# A fitted model's guesses

ML-r²SCAN predicts that Ga2V3O8 [P63mc] has an E of 224 GPa.